Crystal & Symmetry & Method & Cohesive energy E$_c$ [eV/atom] \\
\hline
Sc$_8$NbV$_4$NO$_2$ & P$\bar{1}$, triclinic & ML-r²SCAN & 5.3 \\
Ir$_3$Bi$_2$Se$_2$ & C2/m, monoclinic & ML-r²SCAN & 4.5 \\